# Estimates from a network trained on simulations for real and hypothetical materials (not simulated directly)

With ML-r2SCAN+U, we obtain for SnNbMoO₆ (P4₂nm, no. 102) (remark: without LO-TO splitting) a maximum zone-center phonon frequency (no LO-TO splitting) of 786 cm-1.
Calculations on SiAlYOx glass (Si:Al:Y = 47:37:16) with ML-r2SCAN (remark: a learned potential made the glass) yield an estimated bandgap with tail states of 4.58 eV.
With ML-r2SCAN with HSE06's shift, we obtain for amorphous Si37Se53Te10 (remark: a learned potential made the glass; this method failed a lab check) an estimated optical band gap Eg from the Tauc plot of 2.19 eV.
Calculations on Ba₃O₂(O₂) (P2₁/c, no. 14) (T = 300 K) with ML-r2SCAN yield a kL (no isotope scattering) of 1.17 W/mK.
Calculations on Zn₃Te₂S (P3m1, no. 156) with ML-r2SCAN yield a high-frequency dielectric constant ε∞ (r2SCAN) of 7.10.
Calculations on C₄HCl₂NO₂ (P2₁/c, no. 14) with ML-HSE06 yield an estimated E_gap of 3.28 eV.
With ML-r2SCAN, we obtain for Ir₃AuSn₄ (R3, no. 146) a Drude plasma energy ħΩ_p of 2.77 eV.
Calculations on amorphous P60In16Zr13La11 oxide with ML-r2SCAN (remark: a learned potential made the glass) yield a DC dielectric constant of 8.9.
With ML-r2SCAN, we obtain for SrTh2Se5 (P21/c) a high-frequency dielectric constant ε∞ (r2SCAN) of 7.90.
Calculations on a (310)-oriented surface of GaHf₂Te₄ (C2/m, no. 12) with ML-r2SCAN yield a fluorine adsorption energy calculated with the r²SCAN functional of -1.71 eV.
Calculations on K₃MnN₃ (C2/m, no. 12) with ML-HSE06 yield an estimated E_gap of 1.85 eV.
Calculations on a Li dopant on a Cd site in Cu₂CdGeTeSe₃ (Cm, no. 8) with ML-HSE06 (remark: further charges may be stable) yield a (0/1−) CTL above the VBM of 0.04 eV.
Calculations on PbCoSiO₄ (P6₃, no. 173) with ML-r2SCAN+U yield an estimated E_gap of 3.42 eV.
Calculations on trigonal SrMg₂As₂(0001) on top of hexagonal InN(0001)A with ML-r2SCAN+rVV10 (remark: this method failed a lab check) yield a W_sep of 1.97 J m-2.
Calculations on a (010)-oriented surface of ordered Sr₀.₅Ca₀.₅Ag (Amm2, no. 38) with ML-r2SCAN+rVV10 yield a surface energy of 0.70 J m-2.
Calculations on Ti₄V₂C₃S₃ (C2/c, no. 15) with ML-r2SCAN (remark: without LO-TO splitting) yield a maximum zone-center phonon frequency (no LO-TO splitting) of 670 cm-1.